Machine-learning estimates

Li2YInO4 in Fm-3m, No. 225 | ML-r2SCAN | refractive index 1.93
NdTmO2Te in I4mm | ML-r2SCAN and HSE06 | refractive index 2.46
ScBiS3 in P2_1/m, No. 11 | ML-HSE06 | refractive index 2.75
Li4Lu4Te7Se in C2/c, No. 15 | ML-r2SCANh, of the electrons alone, at long wavelengths | refractive index 2.66
Po3ZrTi2O9 in R3m, No. 160 | ML-r2SCAN | refractive index 2.79
ZrTi7O16 in P1 | ML-r2SCAN, of the electrons alone, at long wavelengths | refractive index 2.48
BiSe2 in C2/m, No. 12 | ML-r2SCAN and r2SCAN+rVV10 | refractive index 3.77
AlF3 in R-3c | ML-r2SCAN | refractive index 1.392
Cs2PbZnO4 in Pc, No. 7 | ML-HSE06 | refractive index 1.87
Bi2Ge2S5 in P-3m1, No. 164 | ML-r2SCAN, of the electrons alone, at long wavelengths | refractive index 4.10
Ca4Mn3O10 in Cmce, No. 64 | ML-HSE06 | refractive index 2.26
CaGa2S4 in Fddd | ML-r2SCANh, of the electrons alone, at long wavelengths | refractive index 2.23